{"compound": "HgZnCl2", "space_group": "No. 166", "method": "ML-r2SCAN+rVV10", "effective mass of a hole (m*h) [m0]": 0.7}